These calculated values have been blurred a little, so none is exact.

Approximate r²SCAN puts the grain boundary segregation free energy for Sr-doped W at 850 K at about -2.76 eV.
If approximate dielectric-dependent hybrid + spin-orbit coupling is used for a PbHfO3/BiInO3 heterostructure grown on BaSnO3(001), the resulting valence band offset of the first layer with respect to the second layer is -0.07 eV.
Within the approximate r²SCAN+rVV10 with HSE06 band edges approximation, the valence band offset of the film with respect to the substrate for P-3m1 Cs2PtC2(11-20) on F-43m BeS(110) takes the value about 2.35 eV.
For P-1 HfZrO4(001) [baddeleyite (001)] on Fm-3m BaTe(100), the conduction band offset of the film with respect to the substrate expected from approximate r²SCAN+rVV10 with HSE06 band edges is about 0.87 eV.
Our approximate HSE estimate of the complex binding energy (energy released on pairing) for Fermi level at the conduction band minimum for the (Cl_O–Li_Zn) defect complex in wurtzite ZnO (remark: Li_Zn probably holds its hole too weakly here) is about 1.20 eV.
If approximate HSE is used for the (N_O–Zr_La) defect complex in A-type La2O3, the resulting E_CBM - E(2−/0) is 0.37 eV.
Evaluating the metastable E(2−/1−) - E_VBM for the (La_Hf–Sr_Hf) defect complex in HfZrO4 (Pc, modeled as an ordered alloy) (remark: the host may rearrange around La_Hf–Sr_Hf(-1)) with approximate r²SCAN gives about 0.56 eV.
For the (Ca_Hf–Si_Hf) defect complex in monoclinic HfO2 (P2_1/c) (remark: the host may rearrange around Ca_Hf–Si_Hf(0); the host may rearrange around Ca_Hf(0)), we find the approximate HSE complex binding energy (energy released on pairing) for neutral defects to be about 1.18 eV.
Modelling BiBrTe on MoS2 (remark: this method failed a lab check: barrier for holes) with approximate r²SCAN+rVV10 with HSE06 band edges, one finds that the valence band offset of the bottom layer with respect to the top layer is about -0.01 eV.
For the lowest energy found relative to the nearest-neighbour configuration for defects 4.52 Å apart in charge state 0 for the (Mg_Ga–Te_P) defect complex in zinc blende GaP, the approximate r²SCAN value is about 0.11 eV.
In the case of the (B_Al–Hf_Al) defect complex in 2H-AlN, the E_CBM - E(0/1+) from approximate HSE is 0.60 eV.
